Estimated by a model fitted to DFT

Q: What does surrogate r²SCAN+rVV10 give for I4/mmm Gd2BiO2(001) on P4/mbm Mo3B2(100)?
A: The work of separation is 3.2 J/m^2.

Q: What does surrogate r²SCAN+rVV10 give for YGe (010) [Cmcm] on an YOF (0001) [R-3m] substrate (remark: this method failed a lab check: work of separation)?
A: The work of separation is 0.8 J/m^2.

Task: estimate the surrogate r²SCAN+rVV10 result for P63/mcm Ti5Si3(10-10) on Fm-3m ZrN(100).
Answer: work of separation 2.6 J/m^2

Q: What does surrogate r²SCAN+rVV10 give for Fm-3m LiI(110) on I-42m Cu2CdGeTe4(001)?
A: The work of separation is 0.3 J/m^2.

Q: What does surrogate r²SCAN+rVV10 give for Pt₆Si₅ (001) [P2₁/m] on a Ni₂Ge (100) [Pnma] substrate?
A: The work of separation is 2.8 J/m^2.

Q: What does surrogate r²SCAN+rVV10 give for SiO₂ (001) [P4₁2₁2] on an IrF₃ (10-14) [R-3c] substrate?
A: The work of separation is 2.5 J/m^2.

Task: estimate the surrogate r²SCAN+rVV10 result for LaZn₅ (0001) [P6/mmm] on a Ta₂GaC (0001) [P6₃/mmc] substrate.
Answer: work of separation 4.3 J/m^2

Task: estimate the surrogate r²SCAN+rVV10 result for Pd₃Te₂ (010) [Cmcm] on a Pt₂Si (112) [I4/mmm] substrate.
Answer: work of separation 2.3 J/m^2

Task: estimate the surrogate r²SCAN+rVV10 result for P63mc CdBr2(0001) [4H polytype] on R-3c NdAlO3(0001).
Answer: work of separation 0.3 J/m^2

Task: estimate the surrogate r²SCAN+rVV10 result for Ru₅Si₃ (110) [Pbam] on a CuAlSe₂ (110) [I-42d] substrate (remark: this method failed a lab check: work of separation).
Answer: work of separation 2.2 J/m^2

Task: estimate the surrogate r²SCAN+rVV10 result for HfIr₃ (100) [Pm-3m] on an OsAl₂ (001) [I4/mmm] substrate (remark: this method failed a lab check: work of separation).
Answer: work of separation 5 J/m^2

Task: estimate the surrogate r²SCAN+rVV10 result for NbAs₂ (20-1) [C2/m] on a SiO₂ (100) [P4₁2₁2] substrate (remark: this method failed a lab check: work of separation).
Answer: work of separation 1.7 J/m^2

Task: estimate the surrogate r²SCAN+rVV10 result for LaZn₅ (11-21) [P6/mmm] on a SrPd₅ (10-10) [P6/mmm] substrate.
Answer: work of separation 3.8 J/m^2

Q: What does surrogate r²SCAN+rVV10 give for P-62m Pd2Ge(10-10) on Fm-3m Co2MnSi(110)?
A: The work of separation is 3.3 J/m^2.

Task: estimate the surrogate r²SCAN+rVV10 result for PbSe (110) [Fm-3m] on a Mg₂Ge (110) [Fm-3m] substrate.
Answer: work of separation 1.2 J/m^2

Task: estimate the surrogate r²SCAN+rVV10 result for PaN (100) [Fm-3m] on a LiTa₃O₈ (010) [C2/c] substrate (remark: this method failed a lab check: work of separation).
Answer: work of separation 2.7 J/m^2

Task: estimate the surrogate r²SCAN+rVV10 result for MoO₂ (101) [P4₂/mnm] on a CaP (10-10) [P-62m] substrate (remark: this method failed a lab check: work of separation).
Answer: work of separation 2.1 J/m^2

Task: estimate the surrogate r²SCAN+rVV10 result for TiSi₂ (010) [Cmcm] on a K₂PdCl₄ (001) [P4/mmm] substrate (remark: this method failed a lab check: work of separation).
Answer: work of separation 1.7 J/m^2

Task: estimate the surrogate r²SCAN+rVV10 result for I-42d MgGeAs2(001) on F-43m ZnTe(100).
Answer: work of separation 1.4 J/m^2

Q: What does surrogate r²SCAN+rVV10 give for YB₂ (10-11) [P6/mmm] on a BaSiF₆ (10-10) [R-3m] substrate (remark: this method failed a lab check: work of separation)?
A: The work of separation is 0.8 J/m^2.

Q: What does surrogate r²SCAN+rVV10 give for TiRe (110) [Pm-3m] on a CsPbF₃ (100) [Pm-3m] substrate (remark: this method failed a lab check: work of separation)?
A: The work of separation is 1.4 J/m^2.

Q: What does surrogate r²SCAN+rVV10 give for SrNbO₃ (101) [Pnma] on a Mg₃NF₃ (100) [Pm-3m] substrate (remark: this method failed a lab check: work of separation)?
A: The work of separation is 2.9 J/m^2.

Task: estimate the surrogate r²SCAN+rVV10 result for W (110) [Pm-3n] on a PbS (100) [Fm-3m] substrate (remark: this method failed a lab check: work of separation).
Answer: work of separation 2.7 J/m^2

Task: estimate the surrogate r²SCAN+rVV10 result for LaGa₂ (10-12) [P6/mmm] on a KErTe₂ (10-11) [R-3m] substrate (remark: this method failed a lab check: work of separation).
Answer: work of separation 1 J/m^2

Q: What does surrogate r²SCAN+rVV10 give for TaB₂ (10-11) [P6/mmm] on an YbHg (110) [Pm-3m] substrate?
A: The work of separation is 2.3 J/m^2.

Q: What does surrogate r²SCAN+rVV10 give for YAg (100) [Pm-3m] on a ZnF₂ (100) [P4₂/mnm] substrate (remark: this method failed a lab check: work of separation)?
A: The work of separation is 3.1 J/m^2.

Task: estimate the surrogate r²SCAN+rVV10 result for Bi₂Ru₂O₇ (110) [Fd-3m] on a ScB₁₂ (110) [Fm-3m] substrate.
Answer: work of separation 3.6 J/m^2

Task: estimate the surrogate r²SCAN+rVV10 result for NiAl (110) on GaN (11−20) (wurtzite structure) (remark: this method failed its lab check).
Answer: work of separation 1.6 J/m^2

Q: What does surrogate r²SCAN+rVV10 give for P6/mmm ZrB2(0001) on P-3m1 MgCl2(0001) (remark: this method failed a lab check: work of separation)?
A: The work of separation is 0.2 J/m^2.

Task: estimate the surrogate r²SCAN+rVV10 result for BaZnF₄ (010) [Cmc2₁] on a LaCuOSe (100) [P4/nmm] substrate.
Answer: work of separation 0.6 J/m^2

Q: What does surrogate r²SCAN+rVV10 give for Nb₃Te (100) [Pm-3n] on an Al (111) [Fm-3m] substrate?
A: The work of separation is 3 J/m^2.

Q: What does surrogate r²SCAN+rVV10 give for Zn (0001) on NbO (110) (niobium monoxide structure) (remark: this method has passed no lab check, and failed one on pairs that react)?
A: The work of separation is 2.3 J/m^2.